Surrogate-model predictions

When substitutional As on the In sublattice next to Cd replacing a Ga atom in InGaZnO4 (P2/m) (an ordered alloy) is calculated with surrogate HSE06, the binding energy at E_F = the conduction band's bottom is 0.22 eV.

We ran ML-HSE06 on substitutional As on the O sublattice next to a Fe interstitial in monoclinic HfO2 and found that its pair binding energy for a Fermi level at the conduction band's bottom is 0.42 eV.

We ran surrogate HSE06 on the nearest-neighbour pair of substitutional Cu on the Ga site and the F-on-N substitution in wurtzite GaN and found that its charge-neutral pair binding energy is 5.72 eV.

When the Mo_Si-N_C pair in 3C-SiC is calculated with ML-estimated HSE06, the energy lowering upon pairing, Mo_Si(0) + N_C(+1) → Mo_Si–N_C(+1) is 0.55 eV.

We ran ML-estimated HSE06 on a complex of the P-on-Si substitution and the Si_i defect at nearest-neighbour separation in diamond cubic Si and found that its binding energy (positive if they attract) (P_Si(+1) + Si_i(0) → P_Si–Si_i(+1)) is 0.54 eV.

We ran surrogate HSE06 on the Zr_Al-Na_i complex in zinc-blende AlAs and found that its energy released by the reaction Zr_Al(-1) + Na_i(+1) → Zr_Al–Na_i(0) is 0.68 eV.

We ran surrogate HSE06 on the 1NN complex of Sb at a site normally held by Si with a single Mg atom replacing Si in α-quartz SiO2 and found that its neutral binding energy is 4.27 eV.

We ran ML-HSE06 on Ag on Ga's site next to Hf on Ga's site in monoclinic Ga2O3 and found that its defect-pair binding energy for Ag_Ga(0) + Hf_Ga(+1) → Ag_Ga–Hf_Ga(+1) is 0.17 eV.